Estimates, from a fitted model

# ML-estimated elastic stiffness c_11 [GPa]; ML-estimated melting point [K]; ML-estimated Debye temperature [K]; ML-estimated atomic volume [Å³ per atom]
Si₃SeS₃, 41 851 239 24
PtCu2Zn, 220 1305 329 13.0
CsF₃Zn, 80 991 272 17.1
Cu₀.₇Ru₀.₃, 260 1389 371 12.4
Li₆S₄Hg, 65 1256 336 17.5
RbEu₃H₁₀, 60 877 282 14.1
Fe₀.₉Co₀.₁, 220 1692 440 11.8
Br₂CTb₂, 110 1514 214 24